Machine-learning estimates for real and hypothetical materials (not simulated directly):

compound; symmetry; system; theory; remark; result
Hf5SiBi3; #193; -; ML-r2SCAN; -; bulk modulus K 116 GPa
(0001) Li2BiSbSeS3 surface; #160; -; ML-r2SCAN+rVV10; -; surface energy σ 0.33 J/m2
TaIr2Al8; #71; -; ML-r2SCAN; -; ħω_p 3.28 eV
MgHg2Se3; #36; -; ML-r2SCAN+rVV10; -; G 13.3 GPa
PbHf0.25Ge0.75O3/Sr0.5Pb0.5Zr0.5Ti0.5O3 on PrScO3(001); -; -; an ML model of a dielectric-dependent hybrid with spin–orbit coupling; this method failed a lab check; conduction-band edge of Sr0.5Pb0.5Zr0.5Ti0.5O3 above that of PbHf0.25Ge0.75O3 0.58 eV
P-6m2 TaN(11-20)/P-4m2 Si3Ge(112) [diamond structure (110)] interface; -; -; ML-r2SCAN+rVV10 with HSE06 band edges; this method failed a lab check; electron barrier height 0.47 eV
La; #194; dilute-limit Pt incorporation; ML-r2SCAN; -; solution energy relative to the elemental solute -1.62 eV
R-3m KLuS2(0001) with a P4_2/mnm ZnF2(100) overlayer; -; -; ML-r2SCAN+rVV10; this method failed a lab check; ideal work of separation 0.34 J/m2
lutetium titanium oxynitride glass (Lu0.63Ti0.37O0.79N0.596); -; -; ML-r2SCAN+rVV10; a learned potential made the glass; elastic modulus (E) 129 GPa
a-HfSiO4/crystalline HfTiN2 interface; -; -; ML-r2SCAN; a learned potential made the glass; work of separation W_sep without relaxation 1.50 J/m2
GeC; #147; neutral germanium vacancy, Ge-rich; ML-r2SCAN; -; defect formation energy 3.84 eV
Sc5Te5AsSe2; #129; -; ML-r2SCAN+rVV10; -; G 30.7 GPa
(10-3) BaSrY2S5 surface; #11; from the bulk band edges; ML-HSE06; -; VBM depth below vacuum 5.54 eV
(100) NiSi2N3 surface; #36; from the bulk band edges; ML-r2SCAN; -; VBM depth below vacuum 5.34 eV
Cu2PtO4; #88; nitrogen incorporated on the oxygen sublattice; ML-r2SCAN with HSE06 band edges; further charges may be stable; (+1/0) charge transition level above the VBM 0.31 eV
CoSb on SiGe(110); -; -; ML-r2SCAN with HSE06 band edges; this method failed a lab check; electron barrier height 0.69 eV
single-layer HfSe2 supported on ZrSiSe; -; -; ML-r2SCAN+rVV10 with HSE06 band edges; this method failed a lab check; electron barrier height 0.31 eV
Cs4Rb6Sn2Pb3Se15; #12; -; ML-HSE06; -; predicted energy gap 1.93 eV
Hg3Te2Se; P4/mmm; -; ML-r2SCAN+rVV10; -; G 14.1 GPa
Al3W on amorphous Al2O3; -; -; ML-r2SCAN; "a learned potential made the glass; this method failed a lab check"; effective metal work function 3.74 eV
VPtN; #62; -; ML-r2SCAN; -; heat of formation -0.76 eV/atom
TiAl(101) on WSi2(001) (molybdenum disilicide structure); -; -; ML-r2SCAN+rVV10; this method failed a lab check; ideal work of separation 3.69 J/m2
R-3m RbTbSe2(10-11)/I-42d CuGaSe2(110) stack; -; -; ML-r2SCAN+rVV10 with HSE06 band edges; 4f levels left out; valence-band edge of RbTbSe2 above that of CuGaSe2 -0.25 eV
Mg3(PO4)2; P21/c; at 300 K; ML-r2SCAN; -; lattice thermal conductivity κ_l in the absence of isotopic disorder 8.1 W/m·K